Machine-learning estimates, not calculations

surrogate HSE06 hybrid DFT gives N on Si's site next to interstitial vanadium (V, which isn't a vacancy) in diamond cubic Si (Fd-3m) a binding energy (positive if they attract) (N_Si(-1) + vanadium_i(+1) → N_Si–vanadium_i(0)) of 2.27 eV. ML-estimated HSE06 gives the nearest-neighbour configuration of P substituting for O and an empty Si lattice site in alpha-quartz SiO2 (P3221) a binding energy (positive if they attract) (P_O(-1) + v_Si(0) → P_O–v_Si(-1)) of 7.56 eV. surrogate HSE06 gives the first-neighbour pair formed by substitutional Al on the Zn site and Ga substituting for In in InGaZnO4 (P2/m) (an ordered alloy) an energy lowering upon pairing, Al_Zn(+1) + Ga_In(0) → Al_Zn–Ga_In(+1) of -0.02 eV. surrogate HSE06 predicts that the Y_Zr-Zr_O complex in HfZrO4 (Pc) (an ordered alloy) has a binding energy with the Fermi level at mid-gap of 1 eV. ML-estimated HSE06 gives B on Zn's site next to Lu on Zn's site in wurtzite ZnO (P63mc) a binding energy (positive if they attract) (B_Zn(+1) + Lu_Zn(+1) → B_Zn–Lu_Zn(+2)) of -0.23 eV. ML-estimated HSE06 predicts that Mn on the B sublattice with one Cr atom in an interstitial position as its nearest neighbour in bulk hexagonal BN has a neutral binding energy of 3.74 eV. surrogate HSE06 predicts that Al on Ga's site next to interstitial Be in ZB GaAs has a complex binding energy for total charge 0 of 0.15 eV. ML-HSE06 predicts that a Zr interstitial beside a S_O substitution in monoclinic ZrO2 has a fixed-charge binding energy (q = -1) of 0.59 eV. surrogate HSE06 gives an extra, interstitial copper atom beside substitutional aluminum on the gallium sublattice in zinc-blende GaP an energy lowering upon pairing, Al_Ga(0) + Cu_i(-1) → Al_Ga–Cu_i(-1) of 0.19 eV. estimated HSE06 gives the Cu_Hf substitutional defect and interstitial H side by side in monoclinic HfO2 (P21/c) a binding energy (positive if they attract) (Cu_Hf(-3) + H_i(-1) → Cu_Hf–H_i(-4)) of -0.16 eV. ML-HSE06 gives a nearest-neighbor pair of Y on the Zr site and Ag on the Zr site in zircon-type ZrSiO4 a charge-neutral pair binding energy of 0.49 eV. ML-hybrid DFT (HSE06) predicts that a vanadium interstitial paired with a N vacancy in disilicon dinitride oxide (Cmc21) has an E_bind (neutral pair from neutral constituents, positive if bound) of 4.1 eV.